ML-HSE gives the cadmium beryllium selenide Cd4BeSe5 (I-4) an estimated band gap of 1.9 eV.
ML-HSE06 on a learned potential's paths predicts that Sr hopping between interstitial positions in strontium lanthanum rhodium oxide Sr3LaRhO6 (R-3c) (ion charge: 2, path: the easiest) has a migration barrier E_m of 0.3 eV.
ML-HSE gives amorphous Si57Ti43 oxynitride with 10% N (remark: a learned potential made the glass) an estimated band gap including tail states of 3.6 eV.
ML-r²SCAN with HSE06 band edges gives a PdCoO2/AlGaN2(000-1) stack (remark: this method failed a lab check) an electron Schottky barrier of 2.7 eV.